compound; space group; method; worst-axis ρ0λ [×10⁻¹⁶ Ω m²]
CuZn4Al; Fmmm, #69; ML-r²SCAN+rVV10; 13.1